ML estimates for real and hypothetical materials (not first-principles results)

Within ML-r2SCAN+rVV10 with HSE06 band edges, orthorhombic InGaN2(100) [wurtzite (11-20)] grown on tetragonal silver indium selenide (101) is found to have a valence offset (film less substrate) of -0.51 eV.

Within ML-r2SCAN, a-Zn0.62Ga0.2Hf0.18O1.28 (remark: a learned potential made the glass) is found to have a static dielectric constant of 14.1.

A dilute Sb solute in Ta (Im-3m) was studied in ML-r2SCAN, where its heat of solution from its element equals -0.46 eV.

Within ML-r2SCAN, a (01-12) slab of Y3Fe8Sn (P3m1) is found to have a surface energy of 1.53 J/m2.

Eu3Dy2V2CrSi4 (P42/mmc) was studied in ML-r2SCAN, where its mean linear thermal expansion at 300 K equals 10.9 ppm/K.

the junction between β-(AlxGa1−x)2O3 (x = 0.375) and β-Al0.5In0.25Ga1.25O3, strained to β-Al0.5Ga1.5O3 (001) was studied in an ML model of a dielectric-dependent hybrid+SOC (remark: this method failed a lab check), where its electron barrier from the first layer into the second equals -0.49 eV.

orthorhombic calcium orthostannate (010) on top of hexagonal magnesium diboride (10-10) was studied in ML-r2SCAN+rVV10 (remark: this method failed a lab check), where its work of separation equals 2.99 J/m².

Ra2ZrO4 (P21/c) was studied in ML-HSE06, where its shear modulus equals 25.9 GPa.

Within ML-r2SCAN, a-Si0.68Ge0.17La0.15O1.925 (remark: a learned potential made the glass) is found to have a static dielectric constant of 6.56.

Within ML-r2SCAN+rVV10, Ga15RuTe16 (R3m) is found to have a shear modulus of 20.0 GPa.

Within ML-r2SCAN+rVV10, a-Nb0.6Ge0.4O2.3 (remark: a learned potential made the glass) is found to have a density of 3.94 g/cm³.

Within ML-HSE06, CuCdSi3As5 (Pna21) is found to have an estimated band gap of 1.24 eV.

P21/c Ca3WO6(010) on P6/mmm LaCu2(10-11) was studied in ML-r2SCAN+rVV10 (remark: this method failed a lab check), where its work of separation equals 1.79 J/m².

PdVF6 (P-1) was studied in ML-r2SCAN+U (remark: without LO-TO splitting), where its highest zone-center phonon frequency equals 607 cm-1.

the cubic ZrRh3(100)/orthorhombic zirconia(100) contact was studied in ML-r2SCAN+rVV10 with HSE06 band edges (remark: this method failed a lab check), where its electron barrier equals 1.46 eV.

Within ML-r2SCAN with HSE06 band edges, the O self-interstitial (O_i) in Sr2SiO4 (I4/mmm) (remark: further charges may be stable) is found to have a transition level above valence band (0/-1) of 3.01 eV.

rhombohedral Al6Ge5(11-20) grown on cubic calcium oxide (100) was studied in ML-r2SCAN+rVV10 with HSE06 band edges, where its valence offset (film less substrate) equals 3.50 eV.

TaSe2Au (I4/mmm) was studied in ML-r2SCAN+rVV10, where its plasma frequency equals 1.65 eV.

Within ML-r2SCAN+U, YNbO3 (R-3c) is found to have an estimated band gap of 0.98 eV.

Within ML-PBEsol, the (101) surface of NaRhZnSb (P4/nmm) is found to have a work function of 3.25 eV.

Within ML-r2SCAN, Rh2TaIn (P4/mmm) is found to have a shear modulus of 82 GPa.

the tetragonal tantalum phosphide (001)/rhombohedral copper aluminum oxide (01-12) contact was studied in ML-r2SCAN+rVV10 with HSE06 band edges (remark: this method failed a lab check), where its electron barrier equals 1.49 eV.

Within ML-r2SCAN with hybrid band edges, Si0.9Al0.1O1.95 on 1L-MoSe2 (remark: a learned potential made the glass; this method failed a lab check) is found to have an electron barrier of 2.55 eV.

a-Ti0.63La0.21Zn0.16O1.735 was studied in ML-r2SCAN with HSE06's shift (remark: a learned potential made the glass; this method failed a lab check), where its estimated Tauc gap equals 4.22 eV.